Please note that all values here are machine-learned estimates of the indicated method's results, not actual calculations or measurements. Some random noise has been added.

Entry for hafnium oxide (001) (baddeleyite type) coated with ruthenium (0001), with an amount of O equivalent to 1/4 ML at the boundary (remark: not checked against measurements): ML-estimated DFT-r2SCAN relaxed work of separation = 1.46 J/m2.
If ML-estimated DFT-r2SCAN is used for Se on a host lattice site at the buried interface of Al₀.₆Si₀.₄O₁.₇-covered silicon (100) (remark: an idealized interface; a learned potential made the glass), the resulting segregation energy (best interface site versus semiconductor bulk, negative values favour pile-up) is -1.1 eV.
The ML-estimated DFT-r2SCAN solute segregation energy (energy with the dopant at its preferred interface site less that with it in the semiconductor) for one C atom in place of a host Si atom in the interfacial region of scandium/silicon (100) (remark: an idealized interface) is -0.6 eV.
If ML-estimated DFT-HSE06 is used for 1L molybdenum disulfide containing one C atom in place of a host Mo atom and an added Zr atom on top of the layer as nearest neighbours, the resulting binding energy (energy released when two neutral defects form a neutral pair) is 6.2 eV.
The ML-estimated DFT-HSE06 functional places the binding energy (positive if they attract) (between neutral defects) for the Bi_{C}-Co_{Si} associate in zinc blende SiC at 3.9 eV.
System: Al₀.₉Mg₀.₁O₁.₄₅ on SiGe (100) with the Ni_i defect at the interface (remark: an idealized interface; a learned potential made the glass); functional: ML-estimated DFT-r2SCAN; bulk-to-interface transfer energy (dopant energy at the best interface site minus that in the semiconductor): about -0.2 eV.
Our ML-estimated DFT-r2SCAN estimate of the energy of segregation (dopant at the optimal interface site minus dopant in the semiconductor) for substitutional Bi at the interface that silicon (100) forms with Sc₀.₆La₀.₄O₁.₅ (remark: an idealized interface; a learned potential made the glass) is -0.6 eV.
For Al at a site normally held by Si at the boundary between silicon (111) and a film of aluminum (remark: an idealized interface), the segregation energy (dopant energy at the best interface site minus that inside the semiconductor) at the ML-estimated DFT-r2SCAN level of theory is -1.1 eV.
With exchange and correlation described by ML-estimated DFT-r2SCAN, the relaxed separation work for tantalum nitride (001) (rock salt type) coated with Al₃Sc (111), with B at 2/3 monolayer coverage at the boundary (remark: not checked against measurements) is 2.1 J/m2.
This section concerns the nearest-neighbour configuration of one Ti atom adsorbed on the sheet and the F-on-S substitution in 1L molybdenum disulfide, whose binding energy (energy released when two neutral defects form a neutral pair) in ML-estimated DFT-HSE06 is 3.5 eV.
ML-estimated DFT-HSE06 | Si containing the Ag_i defect attached to the vacancy-centred CV cluster | interstitial binding energy (relative to the existing neutral cluster and a distant neutral interstitial, positive if bound) | 4.70 eV
ML-estimated DFT-r2SCAN | an extra Nb atom between lattice sites where niobium digermanide meets SiGe (110) (remark: an idealized interface) | interface segregation energy (referenced to the dopant inside the semiconductor, negative if the best interface site attracts it) | about -2.6 eV
What does ML-estimated DFT-r2SCAN give for the dopant segregation energy (positive if the dopant prefers the semiconductor interior to every interface site) of Be occupying one Ge site placed at the palladium silicide-on-germanium (111) interface (remark: an idealized interface)? -1.17 eV.
